Machine-learning estimates, not calculations

silver(100)/chrome carbide (100) interface / estimated r2SCAN+rVV10 / W_sep 2.79 J/m²
molybdenum(110)/SiGe(110) interface / estimated r2SCAN+rVV10 (remark: this method failed a lab check: work of separation) / W_sep 3.7 J/m²
NbIr(101)/AuSn(10-10) interface / estimated r2SCAN+rVV10 / W_sep 2.55 J/m²
Fd-3m MgCu2(110) on P63mc CuI(11-20) / estimated r2SCAN+rVV10 (remark: this method failed a lab check: work of separation) / W_sep 1.25 J/m²